Surrogate-model predictions

ML-r2SCAN+rVV10 gives Au(100)/AgBr(100) (remark: this method failed a lab check: work of separation) an ideal work of separation (W_sep) of 1.18 J m⁻².
ML-r2SCAN+rVV10 predicts that Hf(0001)/LiZnP(110) (remark: this method failed a lab check: work of separation) has an ideal work of separation (W_sep) of 2.48 J m⁻².
ML-r2SCAN+rVV10 gives P-6m2 WN(0001) on Pm-3m LaSn3(100) an ideal work of separation (W_sep) of 3.51 J m⁻².
ML-r2SCAN+rVV10 predicts that RbAu(110)/K3AuO(110) has an ideal work of separation (W_sep) of 0.42 J m⁻².
ML-r2SCAN+rVV10 predicts that Ti(10-11)/Hf5Te4(100) has an ideal work of separation (W_sep) of 1.89 J m⁻².
ML-r2SCAN+rVV10 gives CoPt(001)/TmMg(110) an ideal work of separation (W_sep) of 4.32 J m⁻².
ML-r2SCAN+rVV10 predicts that Fd-3m CoAl2O4(100) on R-3m CuInO2(11-20) has an ideal work of separation (W_sep) of 1.67 J m⁻².
ML-r2SCAN+rVV10 gives GeSe(001)/BaF2(110) an ideal work of separation (W_sep) of 0.21 J m⁻².
ML-r2SCAN+rVV10 predicts that P63/mmc Hf(10-10) on Pnnm OsP2(010) (remark: this method failed a lab check: work of separation) has an ideal work of separation (W_sep) of 3.81 J m⁻².
ML-r2SCAN+rVV10 predicts that NbPd3(101)/RbSmO2(0001) (remark: this method failed a lab check: work of separation) has an ideal work of separation (W_sep) of 0.68 J m⁻².
ML-r2SCAN+rVV10 predicts that NbSe2(0001)/SrMg2N2(0001) (remark: this method failed a lab check: work of separation) has an ideal work of separation (W_sep) of 1.02 J m⁻².
ML-r2SCAN+rVV10 predicts that Fm-3m InTe(111) on Pnma ZrPtGe(001) has an ideal work of separation (W_sep) of 1.79 J m⁻².
ML-r2SCAN+rVV10 gives the Si-terminated Mo5Si3(110)–Ba(110) interface (remark: this method has passed no lab check, and failed one on pairs that react) a separation work of 1.9 J m⁻².
ML-r2SCAN+rVV10 predicts that Cu3TaS4(110)/LuNiSb(110) has an ideal work of separation (W_sep) of 1.42 J m⁻².
ML-r2SCAN+rVV10 predicts that the Al2SiO5(001)–La(111) interface (remark: this method failed a lab check: a work of adhesion's change between two substrates) has a separation work of 1.78 J m⁻².
ML-r2SCAN+rVV10 gives ScGe(111)/CuAlS2(110) (remark: this method failed a lab check: work of separation) an ideal work of separation (W_sep) of 1.18 J m⁻².
ML-r2SCAN+rVV10 predicts that P4/mmm NbRu(111) on P4/mmm Ba2Nb5O9(001) has an ideal work of separation (W_sep) of 2.72 J m⁻².
ML-r2SCAN+rVV10 gives the Sr2TiO4(001)–Nb(110) interface (remark: this method failed a lab check: a work of adhesion's change between two substrates) a separation work of 1.38 J m⁻².
ML-r2SCAN+rVV10 gives F-43m AlSb(110) on F-43m TbNiSb(110) an ideal work of separation (W_sep) of 1.74 J m⁻².
ML-r2SCAN+rVV10 predicts that P-62m Pd2Si(11-21) on P212121 BaGeO3(001) (remark: this method failed a lab check: work of separation) has an ideal work of separation (W_sep) of 1.05 J m⁻².
ML-r2SCAN+rVV10 gives TaS2(0001)/MnBi(10-10) an ideal work of separation (W_sep) of 0.6 J m⁻².
ML-r2SCAN+rVV10 predicts that CaSnF6(01-12)/perovskite CaSnO3(001) has an ideal work of separation (W_sep) of 1.26 J m⁻².
ML-r2SCAN+rVV10 predicts that C2/m In2Ge2O7(110) on R-3m KPrO2(0001) has an ideal work of separation (W_sep) of 0.92 J m⁻².
ML-r2SCAN+rVV10 predicts that ferroelectric orthorhombic HfO2(100)/IrF3(10-14) has an ideal work of separation (W_sep) of 2.47 J m⁻².